- amorphous Co83Ta10Fe7: ML-r²SCAN (remark: a learned potential made the glass; the modulus is about 15% above a fully relaxed glass's) elastic modulus 165 GPa
- amorphous Ti68Nb27La5 oxide: ML-r²SCAN+rVV10 (remark: a learned potential made the glass) elastic modulus 106 GPa
- amorphous Ti0.39Nb0.37Bi0.24O2.065: ML-r²SCAN+rVV10 (remark: a learned potential made the glass) elastic modulus 81 GPa
- amorphous Hf0.61Al0.28Si0.11O1.86: ML-r²SCAN+rVV10 (remark: a learned potential made the glass) elastic modulus 142 GPa
- Mg0.57Cu0.1P0.33 glass: ML-r²SCAN (remark: a learned potential made the glass; the modulus is about 15% above a fully relaxed glass's) elastic modulus 63 GPa
- amorphous Si0.48Ti0.43Zr0.09O2: ML-r²SCAN+rVV10 (remark: a learned potential made the glass) elastic modulus 77 GPa
- amorphous Al0.51Ir0.08N0.41: ML-r²SCAN (remark: a learned potential made the glass; the modulus is about 15% above a fully relaxed glass's) elastic modulus 210 GPa
- amorphous As7Se73Te20: ML-r²SCAN+rVV10 (remark: a learned potential made the glass) elastic modulus 14 GPa
- amorphous C66H18Zr16 at 2.152 g/cm³: ML-r²SCAN+rVV10 (remark: a learned potential made the glass) elastic modulus 179 GPa
- amorphous Si61P23Hf16 oxide: ML-r²SCAN+rVV10 (remark: a learned potential made the glass) elastic modulus 65 GPa
- amorphous In41S22Al20Zn17 oxide: ML-r²SCAN+rVV10 (remark: a learned potential made the glass) elastic modulus 90 GPa
- amorphous lanthanum scandium oxynitride (Sc/(La+Sc) = 0.03, N/(N+O) = 0.19): ML-r²SCAN+rVV10 (remark: a learned potential made the glass) elastic modulus 71 GPa